# Surrogate-model predictions for materials that may not exist (not first-principles results)

With ML-r²SCAN+rVV10, quasi-harmonic to first order, we obtain for Bi3Se4 in I-43d, No. 220 a mean linear thermal expansion at 300 K by r2SCAN of 21.2 10⁻⁶/K. With ML-r²SCAN+rVV10, we obtain for PbTe (110) deposited on WS2 (0001) (remark: this method failed a lab check) a work of separation of 0.28 J/m². With ML-r²SCAN+rVV10, we obtain for P4/mmm FePt(101) on P63/mmc AuSn(10-10) (remark: this method failed a lab check) a work of separation of 2.27 J/m². Calculations on HfO2-SnO2 glass (molar ratio 56:44) with ML-r²SCAN+rVV10 (remark: a learned potential made the glass) yield a formation energy of -2.83 eV/atom.